1. Ni5GaPt in P4/mmm, #123, (113)-oriented surface: an ML model of the study of adsorption in HSE06 (starting from r2SCAN's structures) adsorption energy of CO by HSE06 -2.0 eV
2. SrSiO3 in Pmn21, #31, (010)-oriented surface: an ML model of the study of adsorption in HSE06 (starting from r2SCAN's structures) adsorption energy of Cl by HSE06 0.8 eV
3. NiPd6Sb in P4/nmm, (112) surface: ML-RPBE adsorption energy of C by RPBE 2.3 eV
4. Bi3BO6 in Cmc21, (110) surface: an ML model of the study of adsorption in HSE06+D4 (starting from r2SCAN's structures) adsorption energy of H by HSE06+D4 0.0 eV
5. LaRhB3 in I4mm, (112) surface: ML-RPBE adsorption energy of H by RPBE -0.7 eV
6. Gd2Rh2Zn in Cmmm, #65, (001)-oriented surface: an ML model of the study of adsorption in HSE06 (starting from r2SCAN's structures) adsorption energy of N by HSE06 -0.9 eV
7. Pt4AgPd in C2/m, #12, (11-2)-oriented surface: ML-RPBE adsorption energy of H by RPBE -0.4 eV
8. La3YS4 in C2/m, #12, (010)-oriented surface: an ML model of the study of adsorption in HSE06+D4 (starting from r2SCAN's structures) adsorption energy of H by HSE06+D4 -0.2 eV
9. Fe3CoNi2 in P-3m1, #164, (0001)-oriented surface: ML-DFT (r2SCAN) adsorption energy of CH3 by r2SCAN 0.4 eV
10. MgPtGa4 in Cmcm, #63, (100)-oriented surface: ML-DFT (r2SCAN) adsorption energy of H2O by r2SCAN -0.7 eV
11. HfIrAu in Pnma, #62, (210)-oriented surface: ML-RPBE adsorption energy of N by RPBE -0.2 eV
12. MnSnO3 in R-3, #148, (0001)-oriented surface: an ML model of the study of adsorption in HSE06+D4 (starting from r2SCAN+rVV10's structures) adsorption energy of S by HSE06+D4 0.7 eV
13. LiF in P63mc, #186, (10-10)-oriented surface: an ML model of the study of adsorption in HSE06 (starting from r2SCAN's structures) adsorption energy of H by HSE06 1.9 eV
14. SrSn2Se4 in I-43m, #217, (110)-oriented surface: an ML model of the study of adsorption in HSE06 (starting from r2SCAN's structures) adsorption energy of CO by HSE06 -0.2 eV
15. Sc9Au5 in C2/m, (112) surface: ML-RPBE adsorption energy of H by RPBE -0.9 eV
16. CuLiMo2O8 in C2/c, #15, (010)-oriented surface: an ML model of the study of adsorption in HSE06+D4 (starting from r2SCAN's structures) adsorption energy of H by HSE06+D4 -2.1 eV
17. Y4SnS2 in Cmcm, #63, (110)-oriented surface: ML-DFT (r2SCAN) adsorption energy of H by r2SCAN -1.2 eV
18. Y5AlSi5 in Cmcm, (101) surface: an ML model of the study of adsorption in HSE06 (starting from r2SCAN's structures) adsorption energy of H by HSE06 -0.7 eV
19. Ni3ZrC4 in Pm-3m, #221, (100)-oriented surface: ML-DFT (r2SCAN) adsorption energy of F by r2SCAN -1.2 eV
20. Ni2CuAu in I4/mmm, #139, (112)-oriented surface: ML-RPBE adsorption energy of C by RPBE 2.2 eV
21. ZrBeSi in Pnma, #62, (101)-oriented surface: ML-RPBE adsorption energy of OH by RPBE -2.0 eV
22. PrNiAs2 in P21/m, #11, (011)-oriented surface: ML-DFT (r2SCAN) adsorption energy of N by r2SCAN 0.3 eV
23. BiNbO4 in P-1, #2, (100)-oriented surface: an ML model of the study of adsorption in HSE06+D4 (starting from r2SCAN's structures) adsorption energy of H2O by HSE06+D4 -0.8 eV
24. Mn2MoGe in I4/mmm, #139, (301)-oriented surface: ML-DFT (r2SCAN) adsorption energy of N by r2SCAN -1.4 eV
25. BaPdAs2 in Cmcm, (111) surface: ML-RPBE adsorption energy of OH by RPBE -0.4 eV
26. ordered GaSb0.75P0.25 in I-42m, #121, (102)-oriented surface: ML-RPBE adsorption energy of OH by RPBE 0.1 eV
27. MgOs8 in I4/mmm, #139, (301)-oriented surface: an ML model of the study of adsorption in HSE06 (starting from r2SCAN's structures) adsorption energy of S by HSE06 -2.6 eV
28. Zr4N3 in R-3m, #166, (01-15)-oriented surface: ML-RPBE adsorption energy of C by RPBE 0.6 eV
29. InMo6S8 in R-3, #148, (11-20)-oriented surface: ML-RPBE adsorption energy of C by RPBE 3.3 eV
30. Nb4Zn5 in I4/mmm, #139, (110)-oriented surface: an ML model of the study of adsorption in HSE06+D4 (starting from r2SCAN's structures) adsorption energy of OH by HSE06+D4 -1.9 eV
31. MgPt6Sn in P4/mmm, #123, (112)-oriented surface: an ML model of the study of adsorption in HSE06+D4 (starting from r2SCAN+rVV10's structures) adsorption energy of O by HSE06+D4 1.0 eV
32. Ca4LaCuAg9Pd4 in P31m, (10-12) surface: ML-RPBE adsorption energy of C by RPBE 3.4 eV